Estimates, from a fitted model

For each compound: ML-estimated mean atomic volume [Å³]; ML-estimated nanoindentation hardness [GPa]
P21/c Ca2Bi2Se3O2 22.9, 1.85
Cu2HN 10.88, 3.47
Na2H6C 10.30, 1.11
MgTeP2O6 14.17, 6.1
Ba3CuH8O8 11.19, 2.71
Eu5Hg3 33.8, 0.73
As2Se1.2S1.8 24.6, 0.398
Ti3As 16.06, 9.1